(0 1 3)-oriented Ir<sub>2</sub>Ga surface (Pnma, #62) by ML-RPBE → DFT-RPBE CH<sub>3</sub> adsorption energy 0.73 eV
amorphous Ge6S44Y45In5 by ML-r2SCAN with HSE06's shift (remark: a learned potential made the glass; this method failed a lab check) → predicted band gap energy by the Tauc method 2.42 eV
EuB<sub>17</sub>Sb<sub>6</sub>Se<sub>35</sub>Br (Pm, #6) by ML-r2SCAN+rVV10 → incompressibility 30.1 GPa
ordered Al<sub>6.5</sub>Ga<sub>6.5</sub>Au<sub>2</sub> (P-1, #2) by ML-r2SCAN → shear elastic modulus 25.3 GPa
Pt<sub>3</sub>Sn(111)/Sn-terminated SrSnO<sub>3</sub>(010) interface by ML-r2SCAN+rVV10 with HSE06 band edges → electron Schottky barrier 1.50 eV
Hf<sub>0.8</sub>Si<sub>0.2</sub>O<sub>1.45</sub>N<sub>0.36</sub>/In<sub>2</sub>AsP stack by ML-r2SCAN with hybrid band edges (remark: a learned potential made the glass; this method failed a lab check) → conduction-edge offset (insulator minus the semiconductor) 2.85 eV
(1 3 1)-oriented BaY<sub>2</sub>TiO<sub>6</sub> surface (Cmcm, #63) by ML-r2SCAN → surface formation energy 0.99 J m-2
KHF<sub>2</sub> (Pnnm, #58), 300 K by ML-r2SCAN → κ<sub>lat</sub> without phonon-isotope scattering 2.00 W/mK
GdIn<sub>3</sub>O<sub>6</sub> (C2/c, #15) by ML-HSE06, on the structure from r2SCAN → clamped-ion dielectric permittivity ε(∞) 4.03
amorphous SiO2/HfO2 with an oxide layer of 50% Ga and 50% Li, at 3.6×10¹⁴ cations/cm² by ML-r2SCAN (remark: a learned potential made the glass; this method failed a lab check; the HfO2 is largely crystalline) → threshold-voltage change (ΔV<sub>TH</sub>) -0.529 V
TaMg (Fd-3m, #227), point defect V<sub>Ta</sub><sup>0</sup>, Ta-rich limit by ML-r2SCAN → defect formation energy 2.16 eV
Ti<sub>2</sub>Ni<sub>2</sub>Cu<sub>5</sub> (C2/m, #12) by ML-r2SCAN, quasi-harmonic to first order → α<sub>V</sub>/3 at 300 K (r2SCAN) 11.9 ppm/K
Sn<sub>9</sub>SbTe<sub>8</sub>Se<sub>6</sub> (Pmmn, #59) by ML-r2SCAN+rVV10 → enthalpy of formation -0.27 eV/atom
C14 Laves phase BaMg<sub>2</sub>, Ba_Mg–Mg_Ba double antisite, charge: 0 by ML-r2SCAN → energy cost of swapping two nearby atoms 1.29 eV
(1 1 1)-oriented CaAg<sub>2</sub>Si<sub>2</sub> surface (P4/nmm, #129) by ML-RPBE → RPBE adsorption energy of H -0.23 eV
bilayer NbSn2Se2 by ML-r2SCAN+rVV10 (remark: this method failed a lab check) → energy per unit area required to separate the layers 0.394 J m-2
CsRb5Cl6 (C2/m) by ML-r2SCAN+rVV10 → hole effective mass 4.7 mₑ
Si-Ca-Mg-O-N glass (cation ratio Si:Ca:Mg = 65:27:8, N/(N+O) = 0.06) by ML-r2SCAN (remark: a learned potential made the glass) → static k value 7.21
Na<sub>2</sub>BaSe<sub>2</sub> (Cmc2<sub>1</sub>, #36) by ML-r2SCAN (remark: without LO-TO splitting) → highest optical phonon frequency at Γ 198 cm⁻¹
ordered FeRh<sub>2</sub>Se<sub>0.5</sub>S<sub>3.5</sub> (Pmmn, #59) by ML-r2SCAN → average linear thermal expansion coefficient at 300 K 7.2 ppm/K
Rb<sub>4</sub>AgNiP<sub>2</sub> (C2/m, #12) by ML-r2SCAN+rVV10 → conduction-band effective mass 1.02 mₑ
PbNa<sub>2</sub>SeTe<sub>2</sub> (Cm, #8) by ML-r2SCAN+rVV10 → incompressibility 18.9 GPa
MnCo6Ni (Fm-3m) by ML-r2SCAN → plasma energy 6.20 eV
Co–Fe–Nb glass (49 at.% Co, 38 at.% Fe and 13 at.% Nb) by ML-r2SCAN (remark: a learned potential made the glass; the modulus is about 15% above a fully relaxed glass's) → Young modulus 156 GPa
KTaO<sub>3</sub>/SrSnO<sub>3</sub> heterojunction, (001) orientation, at the in-plane lattice constant of La<sub>0.5</sub>Bi<sub>0.5</sub>Al<sub>0.75</sub>Sc<sub>0.25</sub>O<sub>3</sub> by an ML model of a dielectric-dependent hybrid + spin-orbit coupling (remark: this method failed a lab check) → valence band offset of the first layer with respect to the second layer 0.41 eV
Pb(001)/Pt<sub>2</sub>Si(101) interface by ML-r2SCAN+rVV10 (remark: this method failed a lab check) → reversible work per unit area to separate the interface into two free surfaces 1.69 J m-2
La2Pd4Au2Ge (I4/mmm) by ML-r2SCAN → predicted E<sub>gap</sub> 0.00 eV
Pm-3m CoGa(110) on P3121 GaAsO4(0001), fit 2 by ML-r2SCAN+rVV10 with HSE06 band edges (remark: this method failed a lab check) → electron Schottky barrier 1.16 eV
LaPtSb<sub>3</sub> (Pbcm, #57), Sb_Pt–Pt_Sb double antisite, charge: 0 by ML-r2SCAN → energy cost of swapping two nearby atoms 2.24 eV
In<sub>0.5</sub>Al<sub>0.3125</sub>Ga<sub>0.1875</sub>P/In<sub>0.375</sub>Al<sub>0.625</sub>P heterojunction, (001) orientation, at the in-plane lattice constant of In<sub>0.5</sub>Al<sub>0.5</sub>P by ML-HSE06 + spin-orbit coupling (remark: this method failed a lab check) → valence band offset of the first layer with respect to the second layer 0.12 eV
NaTaO3/KNbO3 on NdScO3(001) by an ML model of a dielectric-dependent hybrid + spin-orbit coupling (remark: this method failed a lab check) → conduction band offset of the second layer with respect to the first layer -0.97 eV
AlF<sub>3</sub>(11-20) [R-3c] covered by V<sub>2</sub>O<sub>5</sub>(001) [P2<sub>1</sub>/m] by ML-r2SCAN+rVV10 with HSE06 band edges → valence band offset of the film with respect to the substrate 2.48 eV